formula  space group  case  functional  remark  result
AgMg(110) coating on TiO₂(110) (rutile structure)  -  -  ML-r2SCAN+rVV10  this method failed a lab check  work of separation 1.73 J/m²
ML ZrS₃ contacted by Zn(0001)  -  -  ML-r2SCAN+rVV10  -  unrelaxed work of separation 0.42 J/m²
InS₅TaTl₂  Cc  -  ML-r²SCAN  -  predicted band gap 1.28 eV
ML SnS contacted by TaC(100)  -  -  ML-r2SCAN+rVV10 with HSE06 band edges  this method failed a lab check  electron barrier 0.54 eV
BaZrO₃/Sr₀.₅Pb₀.₅Zr₀.₇₅Sn₀.₂₅O₃ heterojunction grown on BaSnO₃(001)  -  -  an ML model of a dielectric-dependent hybrid with spin–orbit coupling  this method failed a lab check  electron barrier from the first layer into the second 0.25 eV
Ga₂GeO₂Sr₃  C2/m  -  ML-r2SCAN+rVV10  -  predicted band gap 0.00 eV
AgCaF₅Sr  R3̄m  -  ML-r2SCAN+rVV10  -  shear modulus 20.6 GPa
YbGa2  P63/mmc  -  ML-r²SCAN  -  shear modulus 53 GPa
B₂F₈Ra  C2/m  (605̄) surface plane, from the bulk band edges  ML-r2SCAN+rVV10  -  ionization potential 10.12 eV
Ag₄La₂SnZn₃  P4̄m2  -  ML-r²SCAN  -  bulk modulus 76 GPa
SSb₂  P2₁/c  -  ML-r²SCAN  -  static permittivity 21.6
Ti₃AlC₂(0001) on top of CaSnF₆(011̄2)  -  -  ML-r2SCAN+rVV10  this method failed a lab check  work of separation 4.25 J/m²
AgCd₂InSe₄  I4̄2m  -  ML-r2SCAN+rVV10  without LO-TO splitting  top optical phonon 207 cm⁻¹
GaN  P63mc  P on N's site  ML-PBE0  further charges may be stable  transition level above valence band (+1/0) 0.42 eV
Ga₄Ge₂LaMo₂Pt₂  P4/nmm  -  ML-r²SCAN  -  plasma frequency 3.26 eV
CaSr5Se6  C2/m  -  ML-HSE06  -  electronic permittivity 4.71
GeMg₂S₄  Pmn2₁  (110) surface plane  ML-r²SCAN  -  surface energy 0.45 J/m²
Gd₄Ge₂HfMn₄Te₆  C2/m  -  ML-r²SCAN  -  bulk modulus 51.1 GPa
Sr2Mg3Ge5Sb10  Cm  -  ML-r2SCAN+rVV10  -  bulk modulus 38.7 GPa
Ga₂O₂₅S₆Zn₄  P4₂/nmc  -  ML-r²SCAN  -  predicted band gap 4.72 eV
ErS₂Tl  R3̄  (112̄0) surface plane, from the bulk band edges  ML-r2SCAN+rVV10  4f levels left out  ionization potential 4.74 eV
As₂Zn₃Zr  P3̄m1  -  ML-r²SCAN  -  predicted band gap 0.00 eV
monolayer α-In2Se3 (tetrahedral In down) on In(101)  -  -  ML-r2SCAN+rVV10 with HSE06 band edges  this method failed a lab check  electron barrier 0.15 eV
Rh2PdSi3  P-62m  -  ML-r²SCAN  -  bulk modulus 200 GPa
ML α-In₂Se₃ (octahedral In down) contacted by CoSi₂(110)  -  -  ML-r2SCAN+rVV10 with HSE06 band edges  this method failed a lab check  electron barrier -0.17 eV
IrLaMn₄  Cmmm  -  ML-r²SCAN  -  shear modulus 51 GPa
(N₂H₆)(C₂O₂N₈)  P1̄  -  ML-r2SCAN+rVV10  -  mean electron mass 7.4 electron masses
BrF₅H₁₂N₂S₁₇  P1  -  ML-r2SCAN+rVV10  -  mean electron mass 4.6 electron masses
RuS₄Ta  Amm2  -  ML-r2SCAN+rVV10  -  bulk modulus 49.0 GPa
N₄SiWZn  Pc  (010) surface plane, from the bulk band edges  ML-HSE06  -  ionization potential 6.64 eV
Sr3Ca2Ge10Pd5  P2  -  ML-r²SCAN  -  bulk modulus 75 GPa
HMnNi₂  I4̄m2  -  ML-r²SCAN  -  plasma energy in r2SCAN 4.26 eV